# Machine-learning estimates (not first-principles results)

Calculations on Sr2ZnHfO5 (Cmc21) with ML-r2SCAN+rVV10 yield a mean electron mass of 0.48 electron masses.
Calculations on SrBe2As2 (P-3m1) with ML-r2SCAN+rVV10 yield a mean electron mass of 0.40 electron masses.
With ML-r²SCAN, we obtain for Ca3PdF6 (Fmmm) a mean electron mass of 4.4 electron masses.
Calculations on Cs4U(SCN)8 (P-1) with ML-r2SCAN+rVV10 yield a mean electron mass of 39 electron masses.